Surrogate-model predictions

## α-beryllium oxide, selenium substitutional on oxygen adjacent to interstitial nitrogen
surrogate HSE06 results
E_bind (positive = bound) for Fermi energy at the conduction band edge: -0.03 eV

## sapphire (alumina), chlorine substitutional on oxygen adjacent to an indium substitutional on aluminum
ML-HSE06 results
E_bind (positive = bound) for (Cl(O)–In(Al))^• from Cl(O)^• + In(Al)^×: 0.19 eV

## 2H-molybdenum disulfide [P63/mmc], carbon substitutional on sulfur adjacent to a gallium substitutional on molybdenum
ML-HSE06 results
E_bind (positive = bound) for Fermi energy at the valence band edge: 0.78 eV

## α-tin monoxide, hafnium substitutional on tin adjacent to a sodium substitutional on tin
ML-estimated HSE06 results
E_bind (positive = bound) for (Hf(Sn)–Na(Sn))′ from Hf(Sn)^× + Na(Sn)′: 0.02 eV

## bixbyite yttrium oxide, tellurium substitutional on oxygen adjacent to an yttrium-on-oxygen antisite
ML-predicted HSE06 results
E_bind (positive = bound) for (Te(O)–Y(O))^••• from Te(O)^× + Y(O)^•••: 1.45 eV

## rutile germanium dioxide, silver substitutional on germanium adjacent to interstitial lithium
ML-HSE06 results
E_bind (positive = bound) for (Ag(Ge)–Li(i))′ from Ag(Ge)′′ + Li(i)^•: 1.35 eV

## HfO2 [Pca21], Nb on Hf's site next to interstitial Cu
estimated HSE06 results
E_bind (positive = bound) for neutral defects: 1.48 eV

## zinc-blende aluminum arsenide [F-43m], tellurium substitutional on arsenic adjacent to interstitial fluorine
estimated HSE06 results
E_bind (positive = bound) for (Te(As)–F(i))^•• from Te(As)^• + F(i)^•: -0.32 eV

## HfZrO4 (HZO) [Pc], magnesium substitutional on hafnium adjacent to interstitial manganese, modeled as an ordered alloy
ML-HSE06 results
E_bind (positive = bound) for (Mg(Hf)–Mn(i))′′′ from Mg(Hf)′′ + Mn(i)′: 0.01 eV

## 2H-aluminum nitride, arsenic substitutional on nitrogen adjacent to interstitial carbon
ML-predicted HSE06 results
E_bind (positive = bound) for (As(N)–C(i))^•• from As(N)^× + C(i)^••: 1.25 eV

## cubic BAs [F-43m], Zr on B's site next to Zr on B's site
ML-estimated HSE06 results
E_bind (positive = bound) for Fermi energy at mid-gap: -0.33 eV

## monoclinic gallium oxide, lithium substitutional on gallium adjacent to a tantalum substitutional on gallium
ML-estimated HSE06 results
E_bind (positive = bound) for (Li(Ga)–Ta(Ga))^• from Li(Ga)′ + Ta(Ga)^••: 1.33 eV

## wurtzite GaN [P63mc], As on Ga's site next to interstitial O
estimated HSE06 results
E_bind (positive = bound) for (As(Ga)–O(i))^•• from As(Ga)^•• + O(i)^×: 0.25 eV

## wurtzite zinc oxide, carbon substitutional on oxygen adjacent to a calcium substitutional on zinc
surrogate HSE06 results
E_bind (positive = bound) for (C(O)–Ca(Zn))′ from C(O)′ + Ca(Zn)^×: -0.17 eV

## diamond cubic silicon, substitutional silver impurity adjacent to a substitutional bismuth impurity
surrogate HSE06 results
E_bind (positive = bound) for (Ag(Si)–Bi(Si))^× from Ag(Si)′ + Bi(Si)^•: 0.84 eV

## Cu2O [Pn-3m], Ge on Cu's site next to Sb on Cu's site
estimated HSE06 results
E_bind (positive = bound) for (Ge(Cu)–Sb(Cu))^• from Ge(Cu)^• + Sb(Cu)^×: 0.28 eV

## zinc-blende ZnSe [F-43m], selenium-on-zinc antisite adjacent to a tungsten substitutional on zinc
ML-predicted HSE06 results
E_bind (positive = bound) for Fermi energy at the conduction band edge: 0.19 eV

## hexagonal lanthanum oxide, iron substitutional on lanthanum adjacent to an yttrium substitutional on lanthanum
estimated HSE06 results
E_bind (positive = bound) for (Fe(La)–Y(La))′ from Fe(La)′ + Y(La)^×: 0.12 eV

## bixbyite indium oxide [Ia-3], interstitial hydrogen adjacent to interstitial lithium
ML-predicted HSE06 results
E_bind (positive = bound) for (H(i)–Li(i))^•• from H(i)^• + Li(i)^•: -0.22 eV

## germanium-I, interstitial fluorine adjacent to interstitial lithium
ML-estimated HSE06 results
E_bind (positive = bound) for (F(i)–Li(i))^× from F(i)′ + Li(i)^•: 0.55 eV

## zinc-blende ZnS, aluminum substitutional on zinc adjacent to a carbon substitutional on sulfur
ML-predicted HSE06 results
E_bind (positive = bound) for (Al(Zn)–C(S))′ from Al(Zn)^• + C(S)′′: 1.51 eV

## 4H-silicon carbide, nitrogen substitutional on silicon adjacent to a phosphorus substitutional on carbon
ML-HSE06 results
E_bind (positive = bound) for neutral defects: 2.72 eV

## CuAu-I ordered InGaAs2 [P-4m2], silicon substitutional on indium adjacent to a zirconium substitutional on gallium, modeled as an ordered alloy
ML-HSE06 results
E_bind (positive = bound) for neutral defects: -0.22 eV

## baddeleyite (zirconia), gallium substitutional on zirconium adjacent to interstitial potassium
ML-HSE06 results
E_bind (positive = bound) for (Ga(Zr)–K(i))′′ from Ga(Zr)′ + K(i)′: 0.85 eV

## zinc-blende ZnTe, niobium substitutional on zinc adjacent to a tantalum substitutional on zinc
ML-predicted HSE06 results
E_bind (positive = bound) for (Nb(Zn)–Ta(Zn))^•• from Nb(Zn)^• + Ta(Zn)^•: -0.15 eV

## zinc-blende GaAs [F-43m], interstitial K next to interstitial N
ML-predicted HSE06 results
E_bind (positive = bound) for (K(i)–N(i))^• from K(i)^• + N(i)^×: 0.34 eV

## tetragonal strontium titanate, beryllium substitutional on titanium adjacent to a copper substitutional on titanium
surrogate HSE06 results
E_bind (positive = bound) for (Be(Ti)–Cu(Ti))^• from Be(Ti)^× + Cu(Ti)^•: 0.84 eV

## zinc-blende SiGe [F-43m], oxygen substitutional on silicon adjacent to interstitial lithium, modeled as an ordered alloy
estimated HSE06 results
E_bind (positive = bound) for (O(Si)–Li(i))^× from O(Si)′ + Li(i)^•: 1.14 eV

## cubic scandium oxide, selenium substitutional on oxygen adjacent to interstitial nitrogen
ML-estimated HSE06 results
E_bind (positive = bound) for Fermi energy at the conduction band edge: 0.38 eV

## α-quartz silica, copper substitutional on silicon adjacent to interstitial nitrogen
ML-estimated HSE06 results
E_bind (positive = bound) for neutral defects: 4.38 eV

## rhombohedral LaAlO3 [R-3c], Ca on La's site next to N on O's site
surrogate HSE06 results
E_bind (positive = bound) for (Ca(La)–N(O))^•••• from Ca(La)^× + N(O)^••••: 1.05 eV

## C (carbon) [Fd-3m], substitutional sulfur impurity adjacent to interstitial copper
ML-estimated HSE06 results
E_bind (positive = bound) for Fermi energy at the conduction band edge: 2.47 eV